Estimated by a model fitted to DFT

ML-HSE06 gives K on Ga's site next to Te on As's site in zinc-blende GaAs (F-43m) (remark: shallow levels aren't counted) a 0/-1 level relative to the VBM of 0.31 eV.

ML-estimated r2SCAN gives chlorine migration by the vacancy mechanism in NiSi (Pnma) (orthorhombic, on Si's site, paired with a vacancy of Si) a migration enthalpy of 1.57 eV.

ML-HSE06 gives a nearest-neighbor pair of a vacant Hf site and Al substituting for Hf in HfZrO4 (Pc) (an ordered alloy) (remark: shallow levels aren't counted) a transition level above valence band (0/-1) of 1.22 eV.

ML-HSE06 predicts that Mn on Ga's site next to Ti on Ga's site in zinc-blende GaP (F-43m) (remark: shallow levels aren't counted) has a location of ε(+1/0) above the valence band edge of 0.26 eV.

ML-HSE06 predicts that a complex of an In atom occupying a Si site and Zn in place of one Si atom in diamond cubic Si (remark: shallow levels aren't counted) has a 0/-1 level relative to the VBM of 0.51 eV.

estimated HSE06 gives In in place of one Ti atom next to K replacing a Ti atom in tetragonal SrTiO3 a binding energy (positive if they attract) (between neutral defects) of 0.7 eV.

surrogate r²SCAN gives interstitial vanadium diffusion in zinc-blende ZnTe (q = +2) a migration barrier of 1.24 eV.

ML-HSE06 predicts that C on O's site next to interstitial Cl in rutile SnO2 has a pair binding energy (C_O(+2) + Cl_i(+1) → C_O–Cl_i(+3)) of 0.34 eV.

ML-estimated HSE06 predicts that beryllium on the germanium site paired with palladium on the germanium site in Ge-I has a binding energy (positive if they attract) (Be_Ge(-2) + Pd_Ge(+1) → Be_Ge–Pd_Ge(-1)) of 0.73 eV.

surrogate HSE06 predicts that vacancy-mediated Ag_Hf (V_Hf partner) with charge -6 in HfO2 (P21/c) (monoclinic) has a migration energy of 2.61 eV.

estimated HSE06 gives a nearest-neighbor pair of a Ti_Al substitution and hafnium at an aluminum site in zinc-blende AlAs (remark: shallow levels aren't counted) a ε(+1/0) above the valence band maximum of 1.55 eV.

estimated r2SCAN predicts that Hf_i in charge state +2 in LiTaO3 (R3c) (rhombohedral) has a hopping barrier for long-range diffusion of 2.26 eV.

ML-HSE06 predicts that a nearest-neighbor pair of a F interstitial and Sb in place of one Zr atom in monoclinic ZrO2 (remark: shallow levels aren't counted) has a transition level above valence band (+2/+1) of 0.33 eV.

ML-estimated HSE06 predicts that Cd substituting for Si next to S replacing an O atom in α-quartz SiO2 has a binding energy of the complex formed via Cd_Si(+1) + S_O(+1) → Cd_Si–S_O(+2) of 5.82 eV.

estimated HSE06 gives interstitial vanadium diffusion in wurtzite AlN (P6_3mc, No. 186) (q=0) a migration barrier of 1.88 eV.

ML-HSE06 gives Zr_int, q = 0 in CaF2 (fluorite-type) a hopping barrier for long-range diffusion of 1.43 eV.

surrogate HSE06 gives the first-neighbour pair formed by Sn substituting for Ti and Al substituting for Ti in anatase TiO2 a binding energy of the complex formed via Al_Ti(+1) + Sn_Ti(0) → Al_Ti–Sn_Ti(+1) of 0.18 eV.

ML-estimated HSE06 gives the Al_In-Be_In complex in cubic InP (F-43m) a binding energy (Fermi level at mid-gap) of -0.06 eV.

surrogate HSE06 predicts that Ca on Mg's site next to O on Mg's site in rock-salt MgO has an equilibrium binding energy at the valence band's top of 0.48 eV.

ML-predicted HSE06 gives the nearest-neighbour pair of an interstitial K atom and Si occupying one C site in 4H-SiC (remark: shallow levels aren't counted) a (+2/+1) level measured from the valence band maximum of 0.01 eV.

ML-predicted HSE06 gives Si on C's site next to Sn on C's site in C (Fd-3m) (remark: shallow levels aren't counted) a thermodynamic charge transition level (+2/+1) from the valence band of 0.2 eV.

ML-predicted HSE06 predicts that interstitial H next to interstitial Ni in zircon, ZrSiO4 has an association energy for H_i(+1) + Ni_i(+2) → H_i–Ni_i(+3) of -0.57 eV.

ML-estimated r2SCAN predicts that interstitial Mn, q = +2 in Sc2O3 (bixbyite) has a migration barrier of 1.15 eV.

ML-predicted HSE06 predicts that one Si atom in place of a host Hf atom and an interstitial Fe atom on neighbouring sites in HfSiO4 (I41/amd) (remark: shallow levels aren't counted) has a ε(+2/+1) referenced to the valence band edge of 2.98 eV.

ML-HSE06 gives La at an Al site paired with Na substituting for Al in rhombohedral LaAlO3 (remark: shallow levels aren't counted) an energy of the +1/0 transition above the valence band top of 0.65 eV.

estimated HSE06 predicts that a vacancy of In next to interstitial Cu in bixbyite In2O3 (remark: shallow levels aren't counted) has a thermodynamic charge transition level (+1/0) from the valence band of 1.07 eV.

estimated HSE06 predicts that a vacancy left by a missing In atom immediately neighbouring an extra Ga atom between lattice sites in InGaZnO4 (P2/m) (an ordered alloy) (remark: shallow levels aren't counted) has a +2/+1 ionization level above the VBM of 0.14 eV.

estimated r2SCAN predicts that Se_Rh with a neighbouring V_Rh in Rh (Fm-3m) (fcc) has a hopping barrier for long-range diffusion of 1.54 eV.

ML-predicted HSE06 gives the first-neighbour pair formed by the Ga-on-N substitution and Y occupying one Ga site in wurtzite GaN (remark: shallow levels aren't counted) a (0/-1) level measured from the valence band maximum of 2.54 eV.

ML-HSE06 predicts that interstitial vanadium complexed with a B atom occupying a Ga lattice site in cubic gallium antimonide (remark: shallow levels aren't counted) has a transition level above valence band (+1/0) of 0.55 eV.

estimated HSE06 gives a nearest-neighbor pair of Zn substituting for Si and a B atom occupying a Si site in sinoite (Si2N2O) (remark: shallow levels aren't counted) a +1/0 ionization level above the VBM of 0.32 eV.

estimated r2SCAN predicts that the -2 state of O in interstitial configuration in zinc-blende BAs has a long-range migration barrier of 1.82 eV.